a-Si–La–O–N (33.2 at.% Si, 4.5 at.% La, 40.5 at.% O and 21.8 at.% N) by ML-r2SCAN (remark: a learned potential made the glass) -> static dielectric constant 8
a-Y–Sr–O–N (36.9 at.% Y, 6 at.% Sr, 48.5 at.% O and 8.6 at.% N) by ML-r2SCAN (remark: a learned potential made the glass) -> static dielectric constant 19
amorphous Ge91Hf9 oxide by ML-r2SCAN (remark: a learned potential made the glass) -> static dielectric constant 6.5
a-Zr–Si–O–N (19.5 at.% Zr, 15.3 at.% Si, 56.8 at.% O and 8.5 at.% N) by ML-r2SCAN (remark: a learned potential made the glass) -> static dielectric constant 14
amorphous Ge27Te47S16Se10 by ML-r2SCAN (remark: a learned potential made the glass) -> static dielectric constant 17
a-W–La–Al–O (15.1 at.% W, 8.7 at.% La, 7.1 at.% Al and 69.1 at.% O) by ML-r2SCAN (remark: a learned potential made the glass) -> static dielectric constant 12
amorphous Fe63Ga37 oxynitride with 59% N by ML-r2SCAN (remark: a learned potential made the glass) -> static dielectric constant 16
a-Al–K–Ge–O (32.2 at.% Al, 6.3 at.% K, 3.3 at.% Ge and 58.2 at.% O) by ML-r2SCAN (remark: a learned potential made the glass) -> static dielectric constant 8
a-Ca–B–Al–O (26.8 at.% Ca, 13.6 at.% B, 5 at.% Al and 54.6 at.% O) by ML-r2SCAN (remark: a learned potential made the glass) -> static dielectric constant 10
a-Zr–Hf–B–O–N (15.2 at.% Zr, 12.3 at.% Hf, 7.8 at.% B, 60.8 at.% O and 3.9 at.% N) by ML-r2SCAN (remark: a learned potential made the glass) -> static dielectric constant 18
a-Bi–Pb–O (23.4 at.% Bi, 20.8 at.% Pb and 55.8 at.% O) by ML-r2SCAN (remark: a learned potential made the glass) -> static dielectric constant 21
amorphous O73Al27 oxide by ML-r2SCAN (remark: a learned potential made the glass) -> static dielectric constant 7.2
a-Si–Mg–Y–B–O (23 at.% Si, 8.1 at.% Mg, 4.4 at.% Y, 1.5 at.% B and 63 at.% O) by ML-r2SCAN (remark: a learned potential made the glass) -> static dielectric constant 6.7
amorphous Hf94Sr6 oxide by ML-r2SCAN (remark: a learned potential made the glass) -> static dielectric constant 19
a-Al–Te–O (25.6 at.% Al, 12 at.% Te and 62.4 at.% O) by ML-r2SCAN (remark: a learned potential made the glass) -> static dielectric constant 11
a-NbTeSe (atomic ratio Nb:Te:Se = 44:21:35) by ML-r2SCAN (remark: a learned potential made the glass) -> static dielectric constant 19
amorphous Mg45Sn30In13B12 oxide by ML-r2SCAN (remark: a learned potential made the glass) -> static dielectric constant 12
a-SiS (atomic ratio Si:S = 55:45) by ML-r2SCAN (remark: a learned potential made the glass) -> static dielectric constant 7.5
a-B–Hf–Zn–O (26.7 at.% B, 8.2 at.% Hf, 4.3 at.% Zn and 60.8 at.% O) by ML-r2SCAN (remark: a learned potential made the glass) -> static dielectric constant 7.4
a-Si–Y–O–N (27.7 at.% Si, 13.6 at.% Y, 24.7 at.% O and 34.1 at.% N) by ML-r2SCAN (remark: a learned potential made the glass) -> static dielectric constant 12
a-GaGeAsSb (atomic ratio Ga:Ge:As:Sb = 13:20:37:30) by ML-r2SCAN (remark: a learned potential made the glass) -> static dielectric constant 25
a-Nb–O–N (31 at.% Nb, 51.7 at.% O and 17.2 at.% N) by ML-r2SCAN (remark: a learned potential made the glass) -> static dielectric constant 30
amorphous Ta45Zr30Hf25 oxide by ML-r2SCAN (remark: a learned potential made the glass) -> static dielectric constant 20
amorphous Mo40B32Ca28 oxide by ML-r2SCAN (remark: a learned potential made the glass) -> static dielectric constant 10
a-MgGeTeSe (atomic ratio Mg:Ge:Te:Se = 17:15:9:59) by ML-r2SCAN (remark: a learned potential made the glass) -> static dielectric constant 11
amorphous Zr67Ta21La12 oxide by ML-r2SCAN (remark: a learned potential made the glass) -> static dielectric constant 23
amorphous Pd51Te41Si8 oxide by ML-r2SCAN (remark: a learned potential made the glass) -> static dielectric constant 17
amorphous Si57C36N7 at 2.650 g/cm³ by ML-r2SCAN (remark: a learned potential made the glass) -> static dielectric constant 14
a-SiB$_{0.067}$N$_{0.267}$ (ρ = 2.387 g/cm³) by ML-r2SCAN (remark: a learned potential made the glass) -> static dielectric constant 16
amorphous Si74Mn19N7 oxide by ML-r2SCAN (remark: a learned potential made the glass) -> static dielectric constant 5.1
a-GeTeSe (atomic ratio Ge:Te:Se = 16:38:46) by ML-r2SCAN (remark: a learned potential made the glass) -> static dielectric constant 16
amorphous Si56Ba21P17Ge6 oxide by ML-r2SCAN (remark: a learned potential made the glass) -> static dielectric constant 6.5